monoclinic Sr2ScSbO6, (10-1) slab / ML-r2SCAN / surface energy 1.47 J/m²
YRhAgAu (Pmmm), (021) slab / ML-r2SCAN / work function 3.95 eV
Tl2Ag2US4 (Aea2) / ML-r2SCAN / predicted band gap 0.50 eV
Sr2V3O8 (C2/m), (11-2) slab, from the bulk band edges / ML-r2SCAN+U / ionization potential 4.69 eV
In3SbS3 (Pmm2), (120) slab / ML-r2SCAN+rVV10 / ionization potential 5.64 eV
polar orthorhombic hafnia-structured HfO2(210)–Cu3Au(111) interface / ML-r2SCAN+rVV10 (remark: this method failed a lab check) / work of separation 1.10 J/m²
AgC4P3 (Ima2) / ML-r2SCAN and r2SCAN+rVV10 / static dielectric constant 9.9
Zr3Co/a-SiO2 interface / ML-r2SCAN (remark: a learned potential made the glass) / unrelaxed work of separation 2.78 J/m²
La6Fe7Zr16 (Fm-3m) / ML-r2SCAN / plasma frequency 1.78 eV
ordered GeSe1.5S0.5 (Cm) / ML-r2SCAN and r2SCAN+rVV10 / electronic permittivity 5.34
InP/AlAs heterojunction on a (110) CdSe0.75Te0.25 substrate / ML-HSE06 + SOC (remark: this method failed a lab check) / electron barrier from the first layer into the second 0.50 eV
InGaAs (68.75% In)/In0.6875Al0.3125As0.0625P0.9375 heterojunction on a (001) InP substrate / ML-HSE06 + SOC (remark: this method failed a lab check) / hole barrier from the first layer into the second 0.51 eV
MgCdGa4S8 (P1) / ML-r2SCAN+D4 / shear modulus 22.9 GPa
glassy In0.69Ba0.19Sn0.12O1.465 / ML-r2SCAN+rVV10 (remark: a learned potential made the glass) / formation energy -1.97 eV/atom
MgIr2/Si(110), with Sb segregation / ML-r2SCAN with HSE06 band edges (remark: this method failed a lab check) / electron barrier 0.49 eV
HfZrAg2N2 (P63/mmc), (0001) surface / ML-LDA / work function 4.27 eV